Estimates, from a fitted model

# ML-estimated bandgap [electron volts]; ML-estimated formation enthalpy [eV/atom]
AgGa₀.₇₉Sc₀.₂₁Te₂ = 1.1, -0.42
Cs₈GeSb₄ = 0.76, -0.55
La0.86Ti1.14O2.28N0.66 = 1.5, -3.1
Sb0.3Bi0.7SI = 1.6, -0.38
Mo₀.₉₄W₀.₀₆C₃OS₂Cl₇ = 2.0, -0.50
MoPr₂S₂O₁₀ = 3.2, -2.4
Ni₃SeO₆ = 3.0, -1.2
La2Sr2Se2O3 (I4/mmm) = 3.2, -3.1
BaNd4V4Rh2O20 = 1.9, -2.8
NaFeSi₀.₂₅Ge₁.₇₅O₆ = 2.6, -2.0
Ni₀.₂₅Pd₀.₇₅S₂ = 0.45, -0.31
LuPSe2O8 (Aem2) = 5.4, -2.1
SrCdSi₀.₂₅Sn₀.₇₅S₄ = 2.8, -1.2
Zr0.6Ti0.4S3 = 1.5, -1.5
Ag₂S₄GeHg = 1.8, -0.30
Ca₀.₇Cd₀.₃B₂F₈ = 8.9, -3.2
Mo₀.₇₅W₀.₂₅Se₂ = 1.5, -0.75
Ba₅In₂Se₈ = 2.3, -1.8
Sn₃Ca₂Te₅O₁₈ (Pnma) = 3.9, -1.7
Mo₂LaRb₃O₉ = 4.1, -2.5
BaSiAg₂Te₄ = 1.3, -0.63
Sb₂Se₂.₄S₀.₆ = 1.2, -0.26
RbVZn4O7 (P63mc) = 3.0, -2.0
Ca₂GeSe₄ (Pnma) = 2.1, -1.4
Mo₁.₀₃W₀.₉₇Se₄ = 1.6, -0.72
ordered AgIn₀.₅Ga₀.₅O₂ = 2.2, -1.4
NaSb₀.₀₄Sm₀.₉₆P₂S₆ = 2.5, -1.1
SrGeSi₃S₉ (P6̄c2) = 3.5, -1.0
AsBr₃O (Pnma) = 2.9, -0.62
Cu8SnO6 = 1.8, -0.79
Be3NbO5Br2 = 3.7, -2.5
Pd₄SeO₃ = 0.61, -0.54